Within ML-r2SCAN+D3, non-crystalline silicon-arsenic-antimony-selenium (6 at.% Si, 5 at.% As, 37 at.% Sb and 52 at.% Se) (remark: a learned potential made the glass) is found to have an energy of formation (E_form) of -0.17 eV per atom.

non-crystalline germanium-arsenic-tellurium-selenium (8 at.% Ge, 26 at.% As, 13 at.% Te and 53 at.% Se) was studied in ML-r2SCAN+D3 (remark: a learned potential made the glass), where its energy of formation (E_form) equals -0.03 eV per atom.